- Fe5Na2P2O20 (space group #36): ML-r2SCAN+U and PBEsol+U reflectance below the gap 0.14
- WVSe2Te2 (space group #187): ML-r2SCAN+U+rVV10 and HSE06 reflectance below the gap 0.33
- Pr3Si2S8I (space group #15): ML-HSE06 hybrid DFT reflectance below the gap 0.16
- In2Pb3O6 (space group #26): ML-HSE06 hybrid DFT reflectance below the gap 0.15